ML-r²SCAN gives rhombohedral Np<sub>2</sub>H<sub>4</sub>Se [R-3m, no. 166] a m<sub>h</sub> of 6.1 m₀.